Estimates from a network trained on simulations (not calculations)

Formula, Space group, Case, Theory, Result
IrGeBi(1 0 0), #14, -, ML-r2SCAN, adsorption energy of OH by r2SCAN 0.14 eV
HfIr3Co4, P63/m, (10-10) surface, an ML model of the study of adsorption in HSE06+D4 (starting from r2SCAN's structures), adsorption energy of S by HSE06+D4 -2.86 eV
Pt2CoZr(0 1 0), #38, -, an ML model of the study of adsorption in HSE06 (starting from r2SCAN's structures), adsorption energy of S by HSE06 -2.23 eV
PdHf3Ge3(1 0 0), #119, -, ML-r2SCAN, adsorption energy of F by r2SCAN -2.61 eV
Ag6NbF12, R-3, (0001) surface, an ML model of the study of adsorption in HSE06 (starting from r2SCAN+rVV10's structures), adsorption energy of CO by HSE06 -0.45 eV
VN(10-10), #194, -, an ML model of the study of adsorption in HSE06 (starting from r2SCAN's structures), adsorption energy of S by HSE06 -1.56 eV
AuBiRb2O4(0 1 0), #1, -, an ML model of the study of adsorption in HSE06 (starting from r2SCAN's structures), adsorption energy of H by HSE06 -0.16 eV
Ru6RhSn, Pm-3, (210) surface, ML-r2SCAN, adsorption energy of H by r2SCAN -0.74 eV
ReCa6Te2(10-10), #189, -, ML-RPBE, adsorption energy of O by RPBE -2.57 eV
LuSi2Bi2Pb3Au9(1 0 3), #139, -, ML-RPBE, adsorption energy of H by RPBE 0.02 eV
Pd5VSb(0 0 1), #123, -, ML-r2SCAN, adsorption energy of OOH by r2SCAN 3.82 eV
Ba2Au6N5, I4/mmm, (107) surface, an ML model of the study of adsorption in HSE06+D4 (starting from r2SCAN's structures), adsorption energy of H by HSE06+D4 -0.76 eV
HgAu2As2(0 0 1), #12, -, ML-RPBE, adsorption energy of H by RPBE 0.37 eV
Cu3Yb, Pmmn, (101) surface, ML-RPBE, adsorption energy of CO by RPBE -0.96 eV
ZnThGe2(1 0 3), #139, -, ML-RPBE, adsorption energy of H by RPBE -0.23 eV
Al2Te2Se(1 1 0), #44, -, an ML model of the study of adsorption in HSE06 (starting from r2SCAN+rVV10's structures), adsorption energy of S by HSE06 0.02 eV
Cu3V3Li(0 0 1), #65, -, ML-r2SCAN, adsorption energy of O by r2SCAN -0.39 eV
Zn3Pd2Ti2(3 1 -1), #12, -, ML-RPBE, adsorption energy of CO by RPBE -1.39 eV
Fe2Zr3Ge3(1 3 0), #63, -, an ML model of the study of adsorption in HSE06+D4 (starting from r2SCAN's structures), adsorption energy of N by HSE06+D4 -1.96 eV
Pd2PuSi2(2 1 1), #139, -, an ML model of the study of adsorption in HSE06+D4 (starting from r2SCAN's structures), adsorption energy of CO by HSE06+D4 -1.38 eV
Th3SbAs3(1 1 1), #198, -, ML-RPBE, adsorption energy of N by RPBE -0.95 eV
In8MgCa2(1 0 3), #123, -, ML-r2SCAN, adsorption energy of C by r2SCAN 3.75 eV
N3Sr4Al, C2/m, (31-1) surface, ML-r2SCAN, adsorption energy of H2O by r2SCAN -1.11 eV
Sr2GdOsO6, C2/m, (20-1) surface, ML-RPBE, adsorption energy of N by RPBE 1.29 eV
Ni2CoTa(0 0 1), #63, -, ML-RPBE, adsorption energy of OOH by RPBE 2.64 eV
Pt3Co(0 0 1), #59, -, ML-r2SCAN, adsorption energy of Cl by r2SCAN -0.76 eV
Pt3Pd4La2(0 1 0), #64, -, an ML model of the study of adsorption in HSE06 (starting from r2SCAN+rVV10's structures), adsorption energy of COOH by HSE06 -1.63 eV
Pd5O2(1 0 0), #15, -, ML-RPBE, adsorption energy of H by RPBE -0.45 eV
Zr(0001), #194, -, ML-r2SCAN, adsorption energy of H by r2SCAN -1.22 eV
Mg2OsNi(1 0 0), #62, -, ML-RPBE, adsorption energy of H by RPBE -0.48 eV
CoSrSiH(1 0 3), #129, -, an ML model of the study of adsorption in HSE06 (starting from r2SCAN's structures), adsorption energy of H by HSE06 -0.63 eV
PdRuLa(11-21), #189, -, ML-r2SCAN, adsorption energy of H by r2SCAN -0.95 eV